Neural-network predictions for known or invented materials

[ML-r2SCAN] LiCa₂IO₆ [R3̄]: average electron effective mass = 0.78 m_0
[ML-r²SCAN+U, with HSE06's ε∞] cadmium cobalt vanadium oxide Cd₂CoV₂O₈ [Cmce]: ε(0) = 10.8
[ML-r²SCAN+rVV10] Li₂GeTe₃ [Cc]: effective mass of holes = 0.68 m_0
[ML-r2SCAN] V8Pd3Ru4Rh [P422]: rigidity modulus = 87 GPa